a GaAs0.125Sb0.875/In0.0625Al0.5625Ga0.375As0.4375Sb0.5625 heterostructure, pseudomorphic on InP(110) was studied in ML-HSE06+SOC (remark: this method failed a lab check), where its conduction-band edge of In0.0625Al0.5625Ga0.375As0.4375Sb0.5625 above that of GaAs0.125Sb0.875 equals 0.21 eV.
HfMo2 on H-terminated diamond(111) was studied in ML-r2SCAN with HSE06 band edges (remark: this method failed a lab check), where its ΦBn equals 4.23 eV.
Within ML-r2SCAN+rVV10, Fr2RbPaS3O (space group P21) is found to have a me* of 12.5 m_0.
Within ML-HSE06+SOC, an In0.0625Ga0.9375As0.75P0.25/Al0.375Ga0.625As0.625Sb0.375 heterostructure, pseudomorphic on AlAs0.25P0.75(001) (remark: this method failed a lab check) is found to have a conduction-band edge of Al0.375Ga0.625As0.625Sb0.375 above that of In0.0625Ga0.9375As0.75P0.25 of -0.07 eV.